Estimated by a model fitted to DFT

* alpha-quartz SiO$_{2}$ (P3$_{2}$21, no. 154), Sr on the Si site neighboring B on the Si site (SrSi–BSi): ML-DFT-HSE06 binding energy of the complex for B$_{\mathrm{Si}}$′ + Sr$_{\mathrm{Si}}^{×}$ -> (B$_{\mathrm{Si}}$–Sr$_{\mathrm{Si}}$)′ (energy released on pairing) 1.89 eV
* Mg1 O1, Te on the O site neighboring As on the O site (TeO–AsO): ML-estimated DFT-HSE06 binding energy of the complex for As$_{\mathrm{O}}^{•}$ + Te$_{\mathrm{O}}^{•}$ -> (As$_{\mathrm{O}}$–Te$_{\mathrm{O}}$)$^{••}$ (energy released on pairing) 1.63 eV